# Surrogate-model predictions (not first-principles results)

When Co2VF10H (P-1) is calculated with ML-r2SCAN with spin–orbit coupling, the valence spin splitting is 0.00 meV.
When Ba2As2O5 (P2_1/c) is calculated with ML-r2SCAN with spin–orbit coupling, the valence spin splitting is 0.00 meV.
We ran ML-r2SCAN with spin–orbit coupling on ScLiSeS (R3m) and found that its valence spin splitting is 0.02 meV.
We ran ML-r2SCAN with spin–orbit coupling on NaTlCaF6 (P42nm) and found that its valence spin splitting is 0.19 meV.
When Mg2B9H17C13O17 (Pmn2_1) is calculated with ML-r2SCAN with spin–orbit coupling, the valence spin splitting is 0.00 meV.
We ran ML-r2SCAN with spin–orbit coupling on MnCu2GeTe2S2 (C2) and found that its valence spin splitting is 17.34 meV.
When Be2NaRb3F8 (P-3m1) is calculated with ML-r2SCAN with spin–orbit coupling, the valence spin splitting is 0.00 meV.
When NaH3F4 (R-3c) is calculated with ML-r2SCAN with spin–orbit coupling, the valence spin splitting is 0.00 meV.